Machine-learning estimates, not calculations

crystal & case & theory & energy lowering upon pairing, Fe_Hf(-2) + Ta_Hf(-1) → Fe_Hf–Ta_Hf(-3) [eV] \\
\hline
ferroelectric orthorhombic HfO2 & Fe occupying one Hf site as a nearest neighbour of a single Ta atom replacing Hf & ML-predicted HSE06 & -0.13 \\